crystal; symmetry; case; method; remark; result
Ba₂Co₅Sb₄; Fmmm; -; ML-r2SCAN meta-GGA; -; plasma frequency 1.96 eV
GaAs₀.₆₂₅Sb₀.₃₇₅/ZnSe heterojunction grown on AlAs₀.₃₇₅Sb₀.₆₂₅(110); -; -; ML-HSE06 with spin–orbit coupling; this method failed a lab check; electron barrier from the first layer into the second 0.12 eV
Ni₃Al/InAlP₂(110) Schottky contact; -; -; ML-r2SCAN meta-GGA; -; interface energy 0.79 J/m²
amorphous Ga82Ge18 oxide; -; -; ML-r2SCAN meta-GGA; a learned potential made the glass; static dielectric constant 10.7
Y₄In₂Mo₃O₁₈; P-1; -; ML-r2SCAN meta-GGA; -; electron effective mass 6.4 m_e
fcc Ni(110)/cubic La₂O₃(110) junction; -; -; ML-r²SCAN+rVV10; this method failed a lab check; work of separation 2.02 J/m²
ordered GeSe₀.₅S₁.₅; Cm; -; ML-r²SCAN+rVV10; -; hole mass 1.89 m_e
amorphous Ge₀.₁₈Sb₀.₂₃Se₀.₅₁S₀.₀₈; -; -; ML-r²SCAN+D3; a learned potential made the glass; formation energy -0.16 eV/atom
amorphous P₀.₆₅Li₀.₃₅O₁.₈; -; -; ML-r²SCAN with HSE06's shift; "a learned potential made the glass; this method failed a lab check"; predicted Tauc gap 7.44 eV
amorphous Ga₀.₀₃Ge₀.₁₃Se₀.₈₄; -; -; ML-r²SCAN with HSE06's shift; "a learned potential made the glass; this method failed a lab check"; predicted Tauc gap 1.59 eV
single-layer HfS₂ on a Zn(10-10) electrode; -; -; ML-r²SCAN+rVV10; -; unrelaxed work of separation 0.43 J/m²
Ba₂Al₂Te₅; Pc; (010)-oriented surface, from the bulk band edges; ML-HSE06 hybrid DFT; -; ionization potential 5.41 eV
Y6RuTe5; C2/m; (010) surface; ML-r²SCAN+rVV10; -; work function 3.30 eV
NiAl(110)–Si-terminated La₂SiO₅(010) (X1 oxyorthosilicate structure) interface; -; -; ML-r²SCAN+rVV10 with HSE06 band edges; -; electron barrier 2.05 eV
ZrPd; Pm-3m; (100)-oriented surface; ML-r2SCAN meta-GGA; -; surface energy 1.71 J/m2
Ba₃Lu₂Bi₂O₁₁; R-3m; at 300 K; ML-r2SCAN meta-GGA; -; isotopically pure lattice thermal conductivity 2.12 W/(m K)
MgIrO₄; P2/c; -; ML-HSE06 hybrid DFT; -; electronic permittivity 7.87
YNbO4; C2/c; interstitial Nb; ML-HSE06 hybrid DFT; further charges may be stable; transition level above valence band (0/-1) 4.34 eV
Mg₂MnN₂; P-3m1; (01-13)-oriented surface, from the bulk band edges; ML-HSE06 hybrid DFT; -; ionization potential 3.66 eV
SrCrC; P-62m; (11-21) surface; ML-r²SCAN+rVV10; -; surface energy 0.85 J/m2
Cs₂S₂O₆; P6₃mc; (10-11)-oriented surface, from the bulk band edges; ML-r2SCAN meta-GGA; -; ionization potential 6.45 eV
Sr₀.₅Pb₀.₅TiO₃/CaSnO₃ heterojunction grown on SrZrO₃(001); -; -; an ML model of a dielectric-dependent hybrid with spin–orbit coupling; this method failed a lab check; electron barrier from the first layer into the second 0.19 eV
Ti₂Be₁₅Ni₄Rh₄; Fm-3m; (211)-oriented surface; ML-r2SCAN meta-GGA; -; work function 4.42 eV
Mo₃Rh; Pnma; neutral vacant Rh site, Rh-rich; ML-r2SCAN meta-GGA; -; formation energy 3.04 eV